Estimated by a model fitted to DFT

estimated HSE06 hybrid DFT predicts that a boron-on-zirconium substitution neighboring a calcium-on-zirconium substitution in monoclinic HfZrO4 (Pc) (modeled as an ordered alloy) has a binding energy (B_Zr^{-1} + Ca_Zr^{0} -> (B_Zr-Ca_Zr)^{-1}, positive = bound) of 1.47 eV.
ML-HSE06 hybrid DFT predicts that a carbon-on-silicon substitution neighboring a sodium-on-silicon substitution in β-Si3N4 has a binding energy (neutral pair from neutral constituents, positive = bound) of 1.95 eV.
estimated HSE06 hybrid DFT gives a sulfur-on-oxygen substitution neighboring nitrogen at an interstitial site in bixbyite In2O3 (Ia-3) a binding energy (Fermi level at the conduction band minimum, positive = bound) of 0.22 eV.
estimated HSE06 hybrid DFT predicts that a gallium-on-fluorine substitution neighboring a native fluorine interstitial in alpha-CaF2 (remark: shallow levels aren't counted) has a transition level (+4/+3) above E_v of 0.6 eV.
ML-estimated HSE06 hybrid DFT predicts that Ge on Ga's site next to Li on Zn's site in InGaZnO4 (P2/m) (an ordered alloy) has a binding energy (Ge_Ga^{+1} + Li_Zn^{-1} -> (Ge_Ga-Li_Zn)^{0}, positive = bound) of 0.43 eV.
estimated HSE06 hybrid DFT gives Mg on Sn's site next to Zn on Sn's site in rutile SnO2 (P42/mnm) a binding energy (Mg_Sn^{-2} + Zn_Sn^{-1} -> (Mg_Sn-Zn_Sn)^{-3}, positive = bound) of -0.13 eV.
estimated HSE06 hybrid DFT predicts that P on Al's site next to Sb on Al's site in wurtzite AlN (P63mc) has a binding energy (Fermi level in the middle of the gap, positive = bound) of -0.94 eV.
ML-estimated r2SCAN meta-GGA predicts that migration of the nickel interstitial in bulk 2H-WSe2 (+1 charge state) has a migration barrier of 0.88 eV.
estimated r2SCAN meta-GGA gives migration of the palladium interstitial in tetragonal ZrO2 (neutral) a migration barrier of 1.41 eV.
ML-r2SCAN meta-GGA gives the palladium–vacancy pair moving on the silicon sublattice in C54 TiSi2 a migration barrier of 1.27 eV.
estimated r2SCAN meta-GGA predicts that migration of the arsenic interstitial in orthorhombic Si2N2O (+3 charge state) has a migration barrier of 1.17 eV.
ML-HSE06 hybrid DFT predicts that interstitial Cr next to interstitial vanadium (V, which isn't a vacancy) in rutile TiO2 (P42/mnm) has a binding energy (neutral pair from neutral constituents, positive = bound) of 0.64 eV.